| Crystal | Symmetry | Theory | Vibrational Helmholtz free energy at 1000 K [meV per atom] |
|---|---|---|---|
| NaNiPO4 (sodium nickel orthophosphate) | Cmcm | ML-r2SCAN+U | -178 |
| AgCuRb2O6 | C2/m | ML-r2SCAN+U | -302 |
| BaCr10S16 | P-1 | ML-r²SCAN | -298 |
| Ca3Ti3FeRhO12 | Ia-3d | ML-r²SCAN | -204 |
| GeWMoO6 | Pc | ML-r2SCAN+U | -187 |
| Ca2Mo2Ag | C2/c | ML-r²SCAN | -429 |
| BaHgSnS4 | Ama2 | ML-r2SCAN+rVV10 | -435 |
| SrIr2P2 | I4/mmm | ML-r²SCAN | -376 |
| InCo2 | Fd-3m | ML-r²SCAN | -411 |
| Ti2Al3 | P4/m | ML-r²SCAN | -268 |
| BaSrAl18Co4 | Im-3m | ML-r²SCAN | -300 |
| KNdS2 | Pnnm | ML-r2SCAN+rVV10 | -399 |
| MnVBiO6 | P1 | ML-r2SCAN+U | -216 |
| Zn3In | Pm-3m | ML-r²SCAN | -525 |
| In2Se5 | P21/m | ML-r2SCAN+rVV10 | -485 |
| CdPdKr3F12 | R-3 | ML-r²SCAN | -334 |
| ScCuP | P63/mmc | ML-r²SCAN | -323 |
| BiHfAsO6 | P312 | ML-r²SCAN | -230 |
| ZnMnCr4S8 | F-43m | ML-r²SCAN | -289 |
| NaCu(SeO4)F | C2/c | ML-r²SCAN | -253 |
| AsPS2I2 | Pca21 | ML-r2SCAN+rVV10 | -445 |
| Ag6Ge4Si4BP13 | I-4 | ML-r²SCAN | -315 |
| Ba6YAl2GaN8 | P63/mcm | ML-r²SCAN | -320 |
| Bi2ZnO4 | C2/m | ML-r²SCAN | -320 |